Surrogate-model predictions

- La2O2Te(103) [I4/mmm] covered by Ag2F(01-11) [P-3m1]: ML-predicted r2SCAN+rVV10 (remark: this method failed a lab check: work of separation) work of separation 1.26 J/m²
- CoPt(001) [P4/mmm] covered by AuSn4(001) [Ccce]: ML-predicted r2SCAN+rVV10 work of separation 3 J/m²
- OsP2(101) [Pnnm] covered by BaCu2O2(001) [I4_1/amd]: ML-predicted r2SCAN+rVV10 work of separation 1.39 J/m²
- SiTe2(10-10) [P-3m1] covered by Yb3Si5(10-11) [P-62m]: ML-predicted r2SCAN+rVV10 work of separation 1.67 J/m²
- Na4OI2(001) [I4/mmm] covered by SrSi6N8(100) [Imm2]: ML-predicted r2SCAN+rVV10 work of separation 0.54 J/m²
- CdF2(111) [Fm-3m] covered by Si3N4(0001) [P6_3/m]: ML-predicted r2SCAN+rVV10 work of separation 2.68 J/m²
- Pm-3m CsAu(110) on Fm-3m ZrO2(110): ML-predicted r2SCAN+rVV10 work of separation 0.59 J/m²
- Fm-3m LaH2(111) on P63/mmc SrIn2P2(0001): ML-predicted r2SCAN+rVV10 (remark: this method failed a lab check: work of separation) work of separation 2.4 J/m²